Rough figures, taken from calculations and perturbed at random.

Applied to aluminum diffusing interstitially in diamond-cubic C (3+ charge state), approximate DFT (r2SCAN) gives the 3D migration energy barrier Em as about 1.5 eV.
Q: What is the approximate hybrid DFT (HSE06) 3D migration energy barrier Em for Ag migration by the interstitial mechanism in GaP (F-43m, zinc-blende, charge +1)? A: 0.23 eV.
For magnesium diffusing interstitially in zircon-type ZrSiO₄ (2+ charge state), approximate DFT (r2SCAN) gives the migration barrier height along [0 0 1] as 0.8 eV.
With approximate DFT (r2SCAN), the 3D migration energy barrier Em for tantalum diffusing interstitially in bixbyite In₂O₃ (5+ charge state) (remark: In r2SCAN a form with the displaced host atom further from the guest, or the host further rearranged, lies up to 1.2 eV below the lowest compact form) is about 1.99 eV.
The approximate hybrid DFT (HSE06) value of the migration barrier in the (0 0 1) plane for N migration by the vacancy mechanism in SiC (P63mc, 4H, on C's site, paired with a vacancy of C, charge +2, unpaired electrons: 1) is 3.97 eV.
